Surrogate-model predictions

With surrogate r²SCAN+rVV10, we obtain for P63/mmc Mg(0001) on Fm-3m DyH2(111) a work of separation W_sep of 1.05 J m-2.

With surrogate r²SCAN+rVV10, we obtain for Be(0001) in contact with Si-terminated Mo3Si(110) (remark: this method has passed no lab check, and failed one on pairs that react) a work of separation W_sep of 2.78 J m-2.

With surrogate r²SCAN+rVV10, we obtain for ZrB12(100) deposited on SrN2O6(100) (remark: this method failed a lab check: work of separation) a work of separation W_sep of 0.91 J m-2.

With surrogate r²SCAN+rVV10, we obtain for Au2O3(100) deposited on GeSb2Te4(0001) a work of separation W_sep of 1.04 J m-2.

With surrogate r²SCAN+rVV10, we obtain for Pt(111) deposited on CoPt(100) a work of separation W_sep of 4.18 J m-2.

With surrogate r²SCAN+rVV10, we obtain for Immm LiC(011) on F-43m ScNiSb(110) a work of separation W_sep of 1.04 J m-2.

Calculations on CoGa(111) deposited on LaYO3(100) with surrogate r²SCAN+rVV10 (remark: this method failed a lab check: work of separation) yield a work of separation W_sep of 1.87 J m-2.

Calculations on MnIr(110) deposited on CuAu(110) with surrogate r²SCAN+rVV10 yield a work of separation W_sep of 3.45 J m-2.

With surrogate r²SCAN+rVV10, we obtain for Ni3Ge(100) deposited on Mo2C(101) a work of separation W_sep of 4.76 J m-2.

With surrogate r²SCAN+rVV10, we obtain for NiAl(110) deposited on BaSiF6(11-20) (remark: this method failed a lab check: work of separation) a work of separation W_sep of 0.32 J m-2.

With surrogate r²SCAN+rVV10, we obtain for Sb2S3(100) deposited on RuAl2(001) a work of separation W_sep of 1.19 J m-2.

With surrogate r²SCAN+rVV10, we obtain for Im-3m Ta(110) on Pm-3m Sc3InN(111) a work of separation W_sep of 3.8 J m-2.

Calculations on Pd(111) deposited on AuSn4(010) with surrogate r²SCAN+rVV10 yield a work of separation W_sep of 2.9 J m-2.

Calculations on TiAl3(101) deposited on LiCl(100) with surrogate r²SCAN+rVV10 (remark: this method failed a lab check: work of separation) yield a work of separation W_sep of 0.38 J m-2.

Calculations on CaCrO4(101) deposited on Sr2Nb2O7(010) with surrogate r²SCAN+rVV10 yield a work of separation W_sep of 0.94 J m-2.

With surrogate r²SCAN+rVV10, we obtain for Ir3Ge7(100) deposited on SrCuAs(10-10) (remark: this method failed a lab check: work of separation) a work of separation W_sep of 1.73 J m-2.